Machine-learning estimates, not calculations

surrogate r²SCAN+rVV10 predicts that hexagonal Nb2GaC(10-10)/hexagonal Nb2AlC(10-10) has a work of separation of 4.7 J/m².
surrogate r²SCAN+rVV10 predicts that Cu(111) on CaO(110) (rock salt structure) (remark: this method failed a lab check: a work of adhesion's change between two substrates) has a work of separation of 1.4 J/m².
surrogate r²SCAN+rVV10 predicts that cubic TiIr3(100)/cubic LaRu2(100) has a work of separation of 4.7 J/m².
surrogate r²SCAN+rVV10 gives P4/mbm Ta3B2(100) on Pm-3m LuMg(110) a work of separation of 3.5 J/m².
surrogate r²SCAN+rVV10 gives cubic LaTe(100)/cubic TmN(100) (remark: this method failed a lab check: work of separation) a work of separation of 1.2 J/m².
surrogate r²SCAN+rVV10 gives monoclinic ZnWO4(110)/orthorhombic K2PtS2(001) a work of separation of 0.7 J/m².
surrogate r²SCAN+rVV10 predicts that the CoAl(110)/V-ended SrVO3(001) interface (remark: this method has passed no lab check, and failed one on pairs that react) has a work of separation of 1.6 J/m².
surrogate r²SCAN+rVV10 predicts that Fm-3m Cu(110) on P4/mbm Mo3B2(201) has a work of separation of 3.8 J/m².
surrogate r²SCAN+rVV10 predicts that hexagonal Mg(0001)/cubic Nb3Ge(111) has a work of separation of 2.1 J/m².
surrogate r²SCAN+rVV10 gives cubic LaPb3(111)/rhombohedral KSmS2(0001) (remark: this method failed a lab check: work of separation) a work of separation of 0.3 J/m².
surrogate r²SCAN+rVV10 predicts that hexagonal MgB2(10-11)/cubic MgPd(110) has a work of separation of 2.4 J/m².
surrogate r²SCAN+rVV10 predicts that cubic Ag(100)/cubic ThRh3(111) has a work of separation of 2.6 J/m².
surrogate r²SCAN+rVV10 gives the Ta(110)/V2C(111) interface (remark: this method has passed no lab check, and failed one on pairs that react) a work of separation of 4.5 J/m².
surrogate r²SCAN+rVV10 gives cubic Ag(100)/hexagonal Mg(0001) a work of separation of 1.9 J/m².
surrogate r²SCAN+rVV10 predicts that I-42d ZnSnAs2(110) on Fm-3m Li2Se(110) has a work of separation of 1 J/m².
surrogate r²SCAN+rVV10 gives hexagonal Zr(0001)/hexagonal Ti(10-10) a work of separation of 3.9 J/m².